These calculated values have been blurred a little, so none is exact

## 4H-silicon carbide, defect pair of gallium replacing silicon and interstitial hydrogen
approximate HSE results
association energy for (Ga_Si-H_i)^{2-} formed from Ga_Si^{-} + H_i^{-} (> 0 is attractive): -0.4 eV

## monoclinic hafnium dioxide in P21/c, defect pair of magnesium replacing hafnium and titanium replacing hafnium
approximate HSE results
association energy for neutral defects (> 0 is attractive): 0.4 eV